Rough figures, taken from calculations and perturbed at random

approximate HSE06 predicts that lanthanum at a hafnium site beside carbon substituting for oxygen in monoclinic HfO2 (space group P21/c) has a -1/-2 thermodynamic level (from VBM) of 3.76 eV.
approximate HSE06 predicts that a complex of the Hf-on-In substitution and Li occupying one Zn site at nearest-neighbour separation in InGaZnO4 (space group P2/m) (an ordered alloy) has a transition level above valence band (+1/0) of -0.19 eV.
approximate HSE06 gives a single O vacancy directly beside the H_i defect in bixbyite In2O3 a binding energy (positive if they attract) (Fermi level at mid-gap) of -0.29 eV.
approximate HSE06 predicts that the Mg_B-H_i pair in bulk hexagonal BN has a pair binding energy (Mg_B(0) + H_i(+1) → Mg_B–H_i(+1)) of 2.56 eV.
approximate HSE06 gives the P_S substitutional defect in the first coordination shell of P occupying one S site in 2H-MoS2 (space group P63/mmc) (remark: P_S–P_S(-1) has its parts in two layers; P_S–P_S(-2) has its parts in two layers) a -1/-2 charge-state transition energy above the VBM of 0.13 eV.
approximate HSE06 gives a nearest-neighbor pair of Fe in place of one Ga atom and F in place of one O atom in β-Ga2O3 a distance of the +2/+1 level below the conduction band of 3.83 eV.
approximate HSE06 gives an empty O lattice site as a nearest neighbour of one C atom in place of a host O atom in monoclinic ZrO2 (space group P21/c) a ε(0/-1) − E_V of 3.82 eV.
approximate HSE gives a substitutional vanadium impurity at the Si site in 4H-CSi (space group No. 186) a transition level ε(0/−) measured from the VBM of 2.06 eV.